ML-r2SCAN+rVV10 predicts that the (2-1-12) facet of LiGaP2S6 [P-31c] has a surface energy of 0.29 J/m2. ML-r²SCAN predicts that the (001) facet of Ba2CaGe2 [Pnma] has a surface energy of 0.54 J/m2. ML-r²SCAN gives the (011) surface of RbCuGaSb2O8 [Pm] a surface energy of 0.81 J/m2. ML-r²SCAN gives the (11-24) facet of LaHfGe3 [P63/mmc] a surface energy of 1.22 J/m2.